Estimated by a model fitted to DFT

| Compound | Theory | Remark | Result |
|---|---|---|---|
| Ga(010) on Y2SiO5(001) (X2 oxyorthosilicate structure) | estimated r2SCAN+rVV10 | this method failed a lab check: a work of adhesion's change between two substrates | reversible work per unit area to separate the interface into two free surfaces 0.92 J/m^2 |
| Pm-3m CuAu3(110) on Pnma LaScO3(001) | estimated r2SCAN+rVV10 | this method failed a lab check: work of separation | work per unit area to separate the interface into two free surfaces 1.56 J/m^2 |